Machine-learning estimates for materials that may not exist (not calculations)

## V2GaSn (space group F-43m)
ML-DFT-r2SCAN results
shear modulus: 36.2 GPa